Estimated by a model fitted to DFT

When a defect pair of the Sr self-interstitial and Ge substituting for Sr in tetragonal strontium titanate is calculated with ML-predicted HSE06 (remark: shallow levels aren't counted), the E(2+/0) - E_VBM is 3.14 eV.
When a defect pair of interstitial K and La substituting for Hf in monoclinic hafnium oxide is calculated with ML-estimated HSE06 (remark: shallow levels aren't counted), the E(2+/+) - E_VBM is 0.22 eV.